Surrogate-model predictions for materials that may not exist (not calculations)

single-layer α-In2Se3 (octahedral In down) supported on Mg(10-10); ML-r2SCAN+rVV10 with HSE06 band edges (remark: this method failed a lab check); n-SBH -0.41 eV
single-layer antimonene supported on W(100); ML-r2SCAN+rVV10 with HSE06 band edges (remark: this method failed a lab check); n-SBH 1.14 eV
single-layer GaSe supported on Au(110); ML-r2SCAN+rVV10 with HSE06 band edges (remark: this method failed a lab check); n-SBH 0.81 eV
monolayer HfS2 on Cr(110); ML-r2SCAN+rVV10 with HSE06 band edges (remark: this method failed a lab check); n-SBH 0.49 eV